Estimated by a model fitted to DFT

* film of tetragonal PaAs2 (001) on cubic InAs (100): surrogate r²SCAN+rVV10 (remark: this method failed a lab check: work of separation) separation work 0.6 J m-2
* film of orthorhombic Nb2B3 (111) on cubic Yb (111): surrogate r²SCAN+rVV10 separation work 2.4 J m-2
* Ce(111) on Sc-ended ScB2(0001) (aluminium diboride structure): surrogate r²SCAN+rVV10 (remark: this method has passed no lab check, and failed one on pairs that react) ideal work of separation (W_sep) 2.2 J m-2
* film of β′-TaRu (101) on cubic BP (100): surrogate r²SCAN+rVV10 (remark: this method failed a lab check: work of separation) separation work 4.2 J m-2
* film of tetragonal Hf2Si (101) on tetragonal Ga2Te5 (101): surrogate r²SCAN+rVV10 (remark: this method failed a lab check: work of separation) separation work 2.2 J m-2
* film of fcc Cu (100) on rutile CoF2 (100): surrogate r²SCAN+rVV10 (remark: this method failed a lab check: work of separation) separation work 0.8 J m-2
* film of cubic C (111) on α-Li3N (11-20): surrogate r²SCAN+rVV10 separation work 2.7 J m-2
* film of tetragonal Nb3Si2 (100) on D03 LaMg3 (110): surrogate r²SCAN+rVV10 separation work 2.6 J m-2
* film of cubic LaPt2 (100) on orthorhombic Sr2Sn (001): surrogate r²SCAN+rVV10 (remark: this method failed a lab check: work of separation) separation work 1.7 J m-2
* Bi (0001) on top of B-type pentoxide-structured Nb2O5 (110): surrogate r²SCAN+rVV10 (remark: this method failed a lab check: a work of adhesion's change between two substrates) ideal work of separation (W_sep) 0.4 J m-2
* film of rhombohedral Bi (0001) on cubic KMnF3 (111): surrogate r²SCAN+rVV10 (remark: this method failed a lab check: work of separation) separation work 0.4 J m-2
* film of AlB2-type ThNi2 (10-11) on tetragonal TiAl3 (101): surrogate r²SCAN+rVV10 separation work 3.3 J m-2
* film of cubic Laves phase ZrW2 (110) on hexagonal MgB2 (10-11): surrogate r²SCAN+rVV10 separation work 4.1 J m-2
* film of cubic Fe (111) on C15 NdMg2 (111): surrogate r²SCAN+rVV10 separation work 3 J m-2
* film of rhombohedral HgIn (01-12) on rhombohedral MgCO3 (10-14): surrogate r²SCAN+rVV10 (remark: this method failed a lab check: work of separation) separation work 0.4 J m-2
* film of cubic TbHg (111) on orthorhombic W2C (010): surrogate r²SCAN+rVV10 separation work 3.9 J m-2
* Ca (111) on top of rock salt-structured KCl (110): surrogate r²SCAN+rVV10 (remark: this method failed a lab check: a work of adhesion's change between two substrates) ideal work of separation (W_sep) 0.5 J m-2
* film of α-Pt2Si (101) on 4H-CdBr2 (0001): surrogate r²SCAN+rVV10 (remark: this method failed a lab check: work of separation) separation work 0.5 J m-2
* R-3m RbLaSe2(10-14) on R3m BaTiO3(11-20): surrogate r²SCAN+rVV10 separation work 0.6 J m-2
* Fm-3m Al(110) on Fm-3m Ni(111): surrogate r²SCAN+rVV10 separation work 3.6 J m-2
* film of tetragonal VNi3 (001) on L21 Co2MnSn (110): surrogate r²SCAN+rVV10 separation work 4.6 J m-2
* film of bcc Nb (110) on tetragonal BaTiO3 (210): surrogate r²SCAN+rVV10 (remark: this method failed a lab check: work of separation) separation work 2.3 J m-2
* film of NaCl-type ThSe (100) on tetragonal CuAlS2 (110): surrogate r²SCAN+rVV10 (remark: this method failed a lab check: work of separation) separation work 0.8 J m-2
* I41/amd Sn(101) on R-3m As(0001): surrogate r²SCAN+rVV10 separation work 0.5 J m-2
* CuZn (110) on top of B-ended aluminium diboride-structured MgB2 (10−14): surrogate r²SCAN+rVV10 (remark: this method has passed no lab check, and failed one on pairs that react) ideal work of separation (W_sep) 2.1 J m-2
* P21/c LaTaO4(100) on Pnma La2TiO5(001): surrogate r²SCAN+rVV10 separation work 1.9 J m-2
* film of fcc Cu (100) on C15 LuIr2 (111): surrogate r²SCAN+rVV10 separation work 3.6 J m-2
* P4/mmm NbIr(101) on Fdd2 Y3Ge5(001): surrogate r²SCAN+rVV10 separation work 3.2 J m-2
* film of perovskite GdScO3 (100) on orthorhombic Rb2PtS2 (001): surrogate r²SCAN+rVV10 separation work 0.3 J m-2
* film of rhombohedral RhF3 (01-12) on orthorhombic Sr2Si (100): surrogate r²SCAN+rVV10 separation work 4 J m-2
* film of cubic MgAg (110) on orthorhombic PbO (100): surrogate r²SCAN+rVV10 (remark: this method failed a lab check: work of separation) separation work 0.5 J m-2
* La (111) on top of TiSi2 (001) (C49 type): surrogate r²SCAN+rVV10 (remark: this method has passed no lab check, and failed one on pairs that react) ideal work of separation (W_sep) 2.6 J m-2